Compound & Space group & System & Method & Remark & Result \\
\hline
InAlAs (In content 56.25%)/In$_{0.5625}$Al$_{0.3125}$Ga$_{0.125}$As, coherently strained to (001)-oriented GaAs & - & - & ML-HSE06 with spin–orbit coupling & this method failed a lab check & hole barrier from the first layer into the second -0.07 eV \\
amorphous Al$_{2}$O$_{3}$ covered by Pt$_{3}$Si, with 2 interfacial O atoms per nm² & - & - & ML-r²SCAN & a learned potential made the glass & unrelaxed work of separation 2.00 J/m² \\
Ni$_{5}$Rh$_{6}$Ta & P4/mmm & - & ML-r²SCAN & - & shear modulus 108 GPa \\
Cr2GeO5 & Cc & (100) surface & ML-r2SCAN+U & - & surface energy 1.46 J/m2 \\